Approximate values from a learned model for known or invented materials (not first-principles results):

The (10-10) surface plane of trigonal Na3Zn2Ge2AsP4 [P31c, #159] was studied in ML-r²SCAN+rVV10, where its surface energy equals 0.8 J/m2.
Within ML-r²SCAN+rVV10, the (0001) surface plane of rhombohedral GaPtTe3 [R-3m, #166] is found to have a surface energy of 0.2 J/m2.
Within ML-DFT (r2SCAN), the (114) surface plane of tetragonal Pd3Bi [I4/mmm, #139] is found to have a surface energy of 1.0 J/m2.
Within ML-r²SCAN+rVV10, the (001) surface of GaTeBr [Pbca] is found to have a surface energy of 0.1 J/m2.
Within ML-r²SCAN+rVV10, the (102) surface plane of tetragonal Ag2CdZrTe4 [I-42m, #121] is found to have a surface energy of 0.4 J/m2.
The (010) surface of SrYCuS3 [Cmcm] was studied in ML-r²SCAN+rVV10, where its surface energy equals 0.8 J/m2.
Within ML-DFT (r2SCAN), the (001) surface of MgZrMo [P4/nmm] is found to have a surface energy of 0.7 J/m2.
The (011) surface plane of triclinic ThMg2 [P-1, #2] was studied in ML-r²SCAN+rVV10, where its surface energy equals 1.1 J/m2.
Within ML-r²SCAN+rVV10, the (0001) surface plane of trigonal CuBiSb2 [P-3, #147] is found to have a surface energy of 0.3 J/m2.
Within ML-r²SCAN+rVV10, the (100) surface of Na6Y6InHg9Au3 [P42/nnm] is found to have a surface energy of 0.8 J/m2.
Within ML-DFT (r2SCAN), the (10-1) surface plane of monoclinic Ca3(AsS4)2 [C2/c, #15] is found to have a surface energy of 0.3 J/m2.
Within ML-DFT (r2SCAN), the (101) surface plane of orthorhombic Zn3NiHg3C3O13 [Ibca, #73] is found to have a surface energy of 0.6 J/m2.